Ag2ScAlO4 (silver scandium aluminum oxide) (space group P2/m, #10) / ML-DFT-r2SCAN / net magnetization 0.00 μB/atom
AgMg2InTe4 (silver magnesium indium telluride) (space group I-42m, #121) / ML-DFT-HSE06 / net magnetization 0.00 μB/atom